Surrogate-model predictions

A defect pair of hafnium-site tungsten and hafnium-site sodium (W<sub>Hf</sub>–Na<sub>Hf</sub>) in m-HfO<sub>2</sub> was studied in ML-predicted HSE06 hybrid DFT (remark: shallow levels aren't counted), where its E(+1/-1) - E<sub>VBM</sub> equals 1.13 eV.
Within ML-HSE06 hybrid DFT, a defect pair of a nitrogen substitutional and a silver substitutional (N<sub>Si</sub>–Ag<sub>Si</sub>) in Si-I is found to have a complex binding energy for Ag<sub>Si</sub><sup>0</sup> + N<sub>Si</sub><sup>0</sup> → (Ag<sub>Si</sub>-N<sub>Si</sub>)<sup>0</sup> (isolated defects minus complex) of 1.88 eV.
Within ML-estimated HSE06 hybrid DFT, N on O's site next to interstitial Na in θ-Al2O3 (C2/m) (remark: shallow levels aren't counted) is found to have an E(+2/+1) - E<sub>VBM</sub> of 0.71 eV.
A defect pair of gallium-site titanium and nitrogen-site carbon (Ti<sub>Ga</sub>–C<sub>N</sub>) in wurtzite GaN (P6<sub>3</sub>mc) was studied in ML-predicted HSE06 hybrid DFT, where its complex binding energy for C<sub>N</sub><sup>0</sup> + Ti<sub>Ga</sub><sup>+1</sup> → (C<sub>N</sub>-Ti<sub>Ga</sub>)<sup>+1</sup> (isolated defects minus complex) equals 0.07 eV.
Within estimated HSE06 hybrid DFT, a defect pair of zirconium-site rhenium and zirconium-site aluminum (Re<sub>Zr</sub>–Al<sub>Zr</sub>) in monoclinic ZrO<sub>2</sub> (P2<sub>1</sub>/c) is found to have a complex binding energy for Al<sub>Zr</sub><sup>-1</sup> + Re<sub>Zr</sub><sup>-1</sup> → (Al<sub>Zr</sub>-Re<sub>Zr</sub>)<sup>-2</sup> (isolated defects minus complex) of -0.02 eV.
Within ML-predicted HSE06 hybrid DFT, B on C's site next to Sr on C's site in 4H-SiC (P63mc) (remark: shallow levels aren't counted) is found to have an E(+3/+1) - E<sub>VBM</sub> of 0.55 eV.